Estimated by a model fitted to DFT

## CuAu(101) coating on yttrium fluoride (111)
estimated r²SCAN+rVV10 results
remark: this method failed a lab check: a work of adhesion's change between two substrates
work of separation W$_{sep}$: 0.51 J/m^2

## orthorhombic hafnium monosilicide (001)/β-Ta$_2$N(10$\bar{1}$0) junction
estimated r²SCAN+rVV10 results
work of separation W$_{sep}$: 2.98 J/m^2